# Learned estimates of DFT results (not simulated directly)

* Ca3Y2GeS4 (C2/m, monoclinic): ML-r²SCAN estimated band gap 0.00 eV
* BaCaTeAs2 (Cmc21, orthorhombic), 300 K: ML-r²SCAN+rVV10 isotopically pure lattice thermal conductivity 1.13 W/(m K)
* MgS/GeSn (9.375% Sn) grown on GaAs(110): ML-HSE06 with spin–orbit coupling (remark: this method failed a lab check) electron barrier from the first layer into the second -0.69 eV
* Ta2Ni3Se8 (Pbam, orthorhombic): ML-r²SCAN formation energy -0.67 eV/atom
* InI (indium monoiodide) (I-42m, tetragonal), (001) face: ML-r²SCAN+rVV10 ionization energy 5.00 eV
* Ho2Ge2O7 (Pnma): ML-r²SCAN hole mass 3.9 m_e
* LiNiVO4 (lithium nickel vanadate) (Cmcm, orthorhombic): ML-r²SCAN+U shear modulus 65 GPa
* crystalline VZrC2/a-HfSiO4, with 4.5 O/nm² at the interface: ML-r²SCAN (remark: a learned potential made the glass) unrelaxed work of separation 2.08 J/m²
* Ca4HfN4 (P-1), (01-1) surface, from the bulk band edges: ML-r²SCAN ionization energy 2.54 eV
* Ca(111) on Ni2Si(210) (Co2Si structure): ML-r²SCAN+rVV10 (remark: this method failed a lab check) work of separation 2.50 J/m²
* Cs2GeAs2 (010) (Ibam, orthorhombic), from the bulk band edges: ML-r²SCAN+rVV10 ionization energy 2.40 eV
* MgS (F-43m), Al on Mg's site, in the growth that favours it most: ML-r²SCAN with HSE06 band edges (remark: further charges may be stable) formation energy with Fermi level in mid gap -0.60 eV
* β-Al1.25Ga0.75O3/β-Al1.25In0.5Ga0.25O3 on β-Al1.5Ga0.5O3(001): an ML model of a dielectric-dependent hybrid with spin–orbit coupling (remark: this method failed a lab check) hole barrier from the first layer into the second -0.26 eV
* CsKNbAgS4 (Fddd, orthorhombic): ML-r²SCAN and r²SCAN+rVV10 static dielectric constant 7.2
* Ag3VSe2S2 (130) (Cmm2, orthorhombic): ML-r²SCAN+rVV10 surface energy 0.42 J/m2
* non-crystalline SiO2-La2O3-Y2O3 (15.6 mol% La2O3 and 9.4 mol% Y2O3, balance SiO2): an ML model of a learned potential density 3.83 g/cm³